Estimates for ideal, clean interfaces

Compound & Theory & Remark & Work of separation W$_{sep}$ [J/m2] \\
\hline
CuGaO$_2$(01$\bar{1}$2) (R$\bar{3}$m) covered by YGe$_3$(010) (Cmcm) & ML-predicted r²SCAN+rVV10 & this method failed a lab check: work of separation & 1.6 \\